Estimates for ideal, clean interfaces

Q: What does ML-predicted r2SCAN+rVV10 give for a CoSn(0001)/SrPd₅(0001) stack?
A: The work of separation per unit area is 3.87 J/m^2.

Task: estimate the ML-predicted r2SCAN+rVV10 result for an AgAlSe₂(101)/CdSnP₂(101) stack.
Answer: work of separation per unit area 0.84 J/m^2

Q: What does ML-predicted r2SCAN+rVV10 give for a CaMg₂N₂(0001)/K₂S(111) stack?
A: The work of separation per unit area is 0.3 J/m^2.

Q: What does ML-predicted r2SCAN+rVV10 give for a fcc Co(100)/BaTe₂(112) stack (remark: this method failed a lab check: work of separation)?
A: The work of separation per unit area is 1.58 J/m^2.

Q: What does ML-predicted r2SCAN+rVV10 give for a Lu(0001)/Zr₂N₂S(0001) stack (remark: this method failed a lab check: work of separation)?
A: The work of separation per unit area is 3.56 J/m^2.

Q: What does ML-predicted r2SCAN+rVV10 give for a V₃B₂(100)/V₈N(110) stack?
A: The work of separation per unit area is 6.18 J/m^2.

Task: estimate the ML-predicted r2SCAN+rVV10 result for RuAl(110)/SrO-terminated cubic perovskite-type SrTiO₃(001) (remark: this method failed a lab check: a work of adhesion's change between two substrates).
Answer: interface separation energy 0.85 J/m^2

Task: estimate the ML-predicted r2SCAN+rVV10 result for Pnma GeSe(100) on Fm-3m PbSe(111).
Answer: work of separation per unit area 0.37 J/m^2

Q: What does ML-predicted r2SCAN+rVV10 give for Ir(001)/Re-terminated rhenium diboride-type ReB₂(0001) (remark: this method has passed no lab check, and failed one on pairs that react)?
A: The interface separation energy is 6.18 J/m^2.

Task: estimate the ML-predicted r2SCAN+rVV10 result for In(101)/Si-terminated FeSi-type CoSi(111) (remark: this method has passed no lab check, and failed one on pairs that react).
Answer: interface separation energy 2.21 J/m^2

Q: What does ML-predicted r2SCAN+rVV10 give for P4/nmm CuMnAs(001) on Fm-3m Au(100)?
A: The work of separation per unit area is 3.1 J/m^2.

Q: What does ML-predicted r2SCAN+rVV10 give for Fd-3m ZrMo2(111) on P2/c ScTaO4(010) (remark: this method failed a lab check: work of separation)?
A: The work of separation per unit area is 1.92 J/m^2.

Task: estimate the ML-predicted r2SCAN+rVV10 result for a TiRu(110)/Pd₂B(010) stack.
Answer: work of separation per unit area 3.63 J/m^2

Task: estimate the ML-predicted r2SCAN+rVV10 result for a TiC(100)/V₃B₄(110) stack.
Answer: work of separation per unit area 3.72 J/m^2

Task: estimate the ML-predicted r2SCAN+rVV10 result for Fm-3m Rh(100) on F-43m InSb(110) (remark: this method failed a lab check: work of separation).
Answer: work of separation per unit area 2.81 J/m^2

Task: estimate the ML-predicted r2SCAN+rVV10 result for a HoHg(100)/CuAl(101̄) stack.
Answer: work of separation per unit area 2.98 J/m^2

Task: estimate the ML-predicted r2SCAN+rVV10 result for a ZrSe₃(001)/Cu₂SiSe₃(010) stack.
Answer: work of separation per unit area 0.34 J/m^2

Task: estimate the ML-predicted r2SCAN+rVV10 result for a VTc(111)/AgAlTe₂(110) stack (remark: this method failed a lab check: work of separation).
Answer: work of separation per unit area 2.45 J/m^2

Task: estimate the ML-predicted r2SCAN+rVV10 result for a Ti₅Te₄(100)/TiGe₂(111) stack.
Answer: work of separation per unit area 1.06 J/m^2

Task: estimate the ML-predicted r2SCAN+rVV10 result for Pa-3 CuS2(100) on Pbcn FeAl3Si2(001).
Answer: work of separation per unit area 3.3 J/m^2

Task: estimate the ML-predicted r2SCAN+rVV10 result for a SrHg(110)/Pt₃Si(111̄) stack.
Answer: work of separation per unit area 2.55 J/m^2

Q: What does ML-predicted r2SCAN+rVV10 give for a FeRh(100)/Ti₂GaN(0001) stack?
A: The work of separation per unit area is 4.34 J/m^2.

Task: estimate the ML-predicted r2SCAN+rVV10 result for Cu(001) on Bi2O3(−101) (bismite structure) (remark: this method failed a lab check: a work of adhesion's change between two substrates).
Answer: interface separation energy 1.07 J/m^2

Q: What does ML-predicted r2SCAN+rVV10 give for CuAu(101)/B-terminated aluminium diboride-type ZrB₂(0001) (remark: this method has passed no lab check, and failed one on pairs that react)?
A: The interface separation energy is 3.39 J/m^2.